Surrogate-model predictions

PtAl(100) on SiC(100) (F-43m) / ML-predicted r²SCAN+rVV10 (remark: this method failed a lab check: work of separation) / separation work: 3.8 J/m^2
NiSi(111) on SrS2(001) / ML-predicted r²SCAN+rVV10 (remark: this method failed a lab check: work of separation) / separation work: 2.14 J/m^2
CsAu(100) on PdP2O6(010) / ML-predicted r²SCAN+rVV10 / separation work: 0.78 J/m^2
I-42m Cu2HgSiTe4(001) on F-43m ScPtSb(100) / ML-predicted r²SCAN+rVV10 / separation work: 1.19 J/m^2